{"compound": "ordered CdSe₀.₂₅S₀.₇₅", "space_group": "Pmn2₁, #31", "method": "ML-HSEsol", "predicted Eg [eV]": 2.03}
{"compound": "Ag₃AuS₂", "space_group": "I4₁32, #214", "method": "ML-HSE06", "predicted Eg [eV]": 1.21}
{"compound": "CoIrSb₆", "space_group": "Pmmn, #59", "method": "ML-HSE06", "predicted Eg [eV]": 0.07}
{"compound": "CdHg₃Ni₃₆O₄₀", "space_group": "P1̄, #2", "method": "ML-HSE06", "predicted Eg [eV]": 2.70}
{"compound": "C₁₈H₃₂P₈O₂", "space_group": "Aem2, #39", "method": "ML-HSE06", "predicted Eg [eV]": 4.85}
{"compound": "Zn₂Ga₄Se₅S₃", "space_group": "Cm, #8", "method": "an ML model of an optimally tuned hybrid with spin-orbit coupling", "predicted Eg [eV]": 2.65}
{"compound": "Y₂Be₅C₄", "space_group": "P6₃/mmc, #194", "method": "ML-HSE06", "predicted Eg [eV]": 0.23}
{"compound": "Sr₅Y₆O₁₄", "space_group": "Cmc2₁, #36", "method": "an ML model of an optimally tuned hybrid with spin-orbit coupling", "predicted Eg [eV]": 5.73}
{"compound": "Ag₃InCr₂S₆", "space_group": "C2/m, #12", "method": "ML-HSE06", "predicted Eg [eV]": 2.10}
{"compound": "KTlSn₂Br₆", "space_group": "R3, #146", "method": "ML-HSE06", "predicted Eg [eV]": 3.01}
{"compound": "Ba₃HfCd₆GeF₂₆", "space_group": "P1̄, #2", "method": "ML-DD-RSH-CAM with spin-orbit coupling", "predicted Eg [eV]": 9.73}
{"compound": "Rb₂Sr₂BiAs", "space_group": "P4mm, #99", "method": "ML-HSE06", "predicted Eg [eV]": 1.36}